ML estimates.

Calculations on Cr(110) deposited on BaO-terminated cubic perovskite-type BaTiO3(001) with ML-r2SCAN+rVV10 with HSE06 band edges yield an n-type Schottky barrier of 0.37 eV.

With ML-DFT-r2SCAN, we obtain for Ta6MnB5 in No. 65 a plasma energy of 3.13 eV.

Calculations on the Ba0.5Pb0.5SnO3/BaZrO3 heterojunction (substrate: PbSnO3(001)) with an ML model of a dielectric-dependent hybrid + SOC (remark: this method failed a lab check) yield a conduction band step from Ba0.5Pb0.5SnO3 to BaZrO3 of 1.93 eV.

Calculations on Si3PH9 in No. 14 with ML-DFT-HSE06 yield a high-frequency relative permittivity of 2.89.

With ML-DFT-r2SCAN, we obtain for amorphous SiO2/HfO2 with an oxide layer of 75% Mo and 25% Ba (remark: a learned potential made the glass; this method failed a lab check; the HfO2 is largely crystalline) a change in threshold voltage of -0.675 V.

With ML-DFT-r2SCAN, we obtain for a dilute Co solute in Ti in P6/mmm a solution energy relative to the elemental solute of 0.57 eV.

Calculations on Li migration by the vacancy mechanism in LiMnAsF6 in P321 (charge: 1, path: the easiest) with ML-r2SCAN+U on a learned potential's paths yield a migration barrier of 0.61 eV.

With ML-HSE06 + SOC, we obtain for the Zn0.125Mg0.875S0.75Te0.25/In0.3125Al0.6875P heterojunction (substrate: Ge(110)) (remark: this method failed a lab check) a conduction band step from Zn0.125Mg0.875S0.75Te0.25 to In0.3125Al0.6875P of -0.26 eV.

With ML-r2SCAN with HSE06 band edges, we obtain for a manganese-on-yttrium substitution in double perovskite Sr$_{2}$YNbO$_{6}$ (in the growth limit that most favours this defect) (remark: further charges may be stable) a formation energy (EF = Eg/2) of 0.19 eV.

With ML-r2SCAN+rVV10, we obtain for amorphous MgO-doped GeO2 (21 mol% MgO) (remark: a learned potential made the glass) a formation energy of -1.93 eV atom⁻¹.

With ML-r2SCAN+rVV10, we obtain for 1L α-In2Se3 (octahedral In down) in contact with Cu(110) an unrelaxed work of adhesion of 1.42 J/m².

Calculations on K2AgSbI6 in No. 225 with ML-r2SCAN+rVV10 yield an estimated band gap Eg of 0.82 eV.